Estimates, from a fitted model

# ML-estimated fundamental band gap [electronvolts]; ML-estimated modulus of compression [GPa]; ML-estimated Debye temperature [K]; ML-estimated total thermal conductivity [W/(m K)]; ML-estimated hardness [GPa]
ZrZn0.97Cd0.03Se3 1.28 42 220 1.4 2.12
K10Zn4Si4S17 3.86 25 241 1.0 1.49
NdV2LaO8 (I41/amd) 3.49 110 372 5.7 5.4
AgSc4KSe7 1.42 53 234 1.4 2.66
Ir4ZrPr4O16 0.31 180 401 2.2 10.8
ScIn3S6 1.56 74 279 1.5 2.95
NaCs3Ge3Se8 2.19 14 139 0.50 1.30
Be2Ba2B6O13 (P-1) 6.54 58 423 3.4 6.8
LiSe2Y 2.86 42 268 2.6 2.06
Hg3Rb2Ge2Se8 2.02 20 141 0.40 1.21
Te0.79Se0.21 0.56 21 151 1.2 0.89
Ga5TlS6 2.48 37 226 2.4 1.73
Ba3S0.8O0.2Se2 3.21 43 206 2.1 1.92
NaCd4Ga5S12 3.03 42 252 1.9 2.67
As3Na5Ti 0.99 28 262 1.7 2.56
CuK2As3Se6 1.44 21 176 0.8 0.92
GdP3 0.83 72 325 3.1 5.6
Ga2EuS2Te2 1.76 35 206 1.2 2.12
CoNa3KS3 1.95 28 262 1.6 1.41
ZnInAsO 1.00 78 271 4.5 4.22
SrBiO2H 1.68 45 218 2.8 2.69
Na2S0.9O0.1 2.49 32 367 4.4 1.02
V2KCl3O13 2.83 19 279 1.4 1.85
Mo0.05Cu0.9509Ga4.386Se8.613 (P-42m) 1.56 43 241 2.8 3.10
CuGaS0.8Se1.2 1.97 78 293 3.5 3.79
SnSrS3 1.68 59 286 1.0 2.30
Ge0.2Te0.2Ca0.8S0.8 2.17 53 321 1.1 3.05
SiTe 0.98 32 222 3.9 2.58
Tl6TeI4 (P4/mnc) 1.77 17 97.2 0.31 0.376
PtCdO3 1.77 190 335 6.9 7.5
CaZrO0.17S2.83 2.21 77 354 1.5 3.51
K2CsAs 0.90 17 157 0.63 0.67